{"compound": "amorphous 70.9P2O5·10.9Al2O3·18.2SrO", "method": "ML-r2SCAN+rVV10", "remark": "a learned potential made the glass", "average cation coordination": 4.4}
{"compound": "amorphous 37In2O3·41.1SnO2·21.9SiO2", "method": "ML-r2SCAN+rVV10", "remark": "a learned potential made the glass", "average cation coordination": 5.4}
{"compound": "a-Si0.56Al0.22Zr0.22O1.26N0.42", "method": "ML-r2SCAN+rVV10", "remark": "a learned potential made the glass", "average cation coordination": 4.5}
{"compound": "amorphous Se59Nb34Pb7 oxide", "method": "ML-r2SCAN+rVV10", "remark": "a learned potential made the glass", "average cation coordination": 4.7}
{"compound": "amorphous 39Ta2O5·31La2O3·30Al2O3", "method": "ML-r2SCAN+rVV10", "remark": "a learned potential made the glass", "average cation coordination": 6.0}
{"compound": "amorphous Si90Zr10 oxynitride with 18% N", "method": "ML-r2SCAN+rVV10", "remark": "a learned potential made the glass", "average cation coordination": 4.1}
{"compound": "amorphous 41.4Ga2O3·38.7In2O3·19.8ZnO", "method": "ML-r2SCAN+rVV10", "remark": "a learned potential made the glass", "average cation coordination": 5.0}
{"compound": "amorphous 77.8In2O3·7.4Ga2O3·14.8MgO", "method": "ML-r2SCAN+rVV10", "remark": "a learned potential made the glass", "average cation coordination": 5.5}